Estimates, from a fitted model

-- ML-estimated room-temperature thermal conductivity of TbHoO3 is 2.62 W/(m K)
-- ML-estimated room-temperature thermal conductivity of Ca0.2Sr0.8SnO3 is 3.38 W/(m K)
-- ML-estimated room-temperature thermal conductivity of TiCoBi (space group F-43m, No. 216) is 7.7 W/(m K)
-- ML-estimated room-temperature thermal conductivity of Ba5Si0.07P0.93N2 is 0.78 W/(m K)
-- ML-estimated room-temperature thermal conductivity of Zr0.9Ce0.1O2 is 3.29 W/(m K)
-- ML-estimated room-temperature thermal conductivity of MoO4 is 7.2 W/(m K)
-- ML-estimated room-temperature thermal conductivity of BiI0.08Br0.92 is 0.143 W/(m K)
-- ML-estimated room-temperature thermal conductivity of Al5AgSe8 is 1.49 W/(m K)